| formula | symmetry | case | functional | remark | result |
|---|---|---|---|---|---|
| Mo3VTi4 | Pmmm | - | ML-r²SCAN | - | ωp,max 4.98 eV |
| Ba4AsSe3 | I4/mmm | - | ML-r²SCAN+rVV10 | - | spectral reflectance R(λ) at 550 nm 14.5 % |
| ScCrFe2 | Fm-3m | - | ML-r²SCAN | - | elastic constant C44 47.8 GPa |
| AgAsSe3 | Pnma | - | ML-r²SCAN + spin-orbit coupling | - | spin-splitting coefficient αVB 0.0000 eV Å |
| ZrO3 | P2_1/m | F_O | ML-HSE | further charges may be stable | (+/0) level's depth below the conduction band minimum 1.93 eV |
| Ca3SI3Cl | P2_1/m | - | ML-r²SCAN shifted to the HSE06 gap + spin-orbit coupling | - | estimated blueshift of the absorption onset from the bandgap 0.473 eV |
| SrFe2Sb2O8 | P21/c | - | ML-r²SCAN+U | - | volume 13.7 Å³ per atom |
| Sn4NiRh3Ca2 | P-4m2 | - | ML-r²SCAN | - | ε″ (interband, 0.75 eV) 55 |
| AgLuTe2 | P-3m1 | - | ML-r²SCAN + spin-orbit coupling | - | band gap Eg including spin-orbit coupling (r2SCAN) 0.62 eV |
| Al3P | Cmcm | - | ML-r²SCAN | - | plasmonic quality factor −ε1/ε2 at 633 nm 0.24 |
| Sn2Cr2Ti4Si3 | Ibam | - | ML-r²SCAN | - | magnitude of the spin polarization at the Fermi level 0.5 % |
| In2LiMg8 | C2/m | - | ML-r²SCAN | - | ρ × λ (worst axis) 14.9 ×10⁻¹⁶ Ω m² |
| FrGa2PbS2Cl5 | Pmn21 | - | ML-r²SCAN+rVV10 shifted to the HSE06 gap | - | maximum theoretical PV efficiency for a 0.5-micrometer-thick absorber (direct absorption only) 0.0 % |
| AlPt4InFe2 | P4mm | - | ML-r²SCAN | - | elastic constant C12 116 GPa |
| TiCo3S5 | P-3m1 | - | ML-r²SCAN+rVV10 | - | Poisson ratio 0.247 |
| V4Se5Zn | P4/mmm | - | ML-r²SCAN | - | ε″ (interband, 0.5 eV) 10.6 |